Throughout this document, values are a machine-learned model's estimates of what the named functional would produce, not calculations or measurements. Some random noise has been added.

With estimated r2SCAN, the segregation energy (energy change on moving the dopant from inside the semiconductor to its most stable interface site) for Mo at an interstitial site located at the Si(001)/EuSi2 boundary (remark: an idealized interface) is -4.0 eV.
The estimated r2SCAN+rVV10 number for the relaxed separation energy per unit area of a layer of Ir(111) on a substrate of SrF2(110) (fluorite structure) with O at a coverage of 0.27 ML sandwiched between them (remark: this method failed a lab check: a work of adhesion's change between two substrates) is 0.26 J/m2.
Going by estimated r2SCAN+rVV10, the interfacial work of separation (both surfaces relaxed, impurity retained by the one that binds it more strongly) for the CuPd(110)/rutile-type RuO2(100) boundary decorated with Cr at a coverage of 2/3 ML (remark: this method has passed no lab check, and failed one on pairs that react) should be 2.73 J/m².
Question: For an interface holding 12.1 atoms/nm² of N between TiN(001) and polar orthorhombic hafnia-type ZrO2(210) (remark: this method failed a lab check: a work of adhesion's change between two substrates), what is the relaxed film-substrate work of separation in estimated r2SCAN+rVV10? Answer: 0.4 J/m².
For the neutral-state binding energy for Ru at an interstitial site next to Ru at an interstitial site in SiGe (F-43m), the estimated HSE06 value is about 0.9 eV.
Density functional theory with estimated r2SCAN puts the energy of segregation (dopant at the optimal interface site minus dopant in the semiconductor) for interstitial Mn at the boundary between Si(110) and a film of Cu3Se2 (remark: an idealized interface) at -1.02 eV.
Estimated relaxed separation energy per unit area for an interface holding Ti at a dose of 1.4e15 cm^-2 between Ag(111) and Mo-ended Mo2B(001) (CuAl2 structure) (remark: this method has passed no lab check, and failed one on pairs that react) (estimated r2SCAN+rVV10): 3.5 J/m².
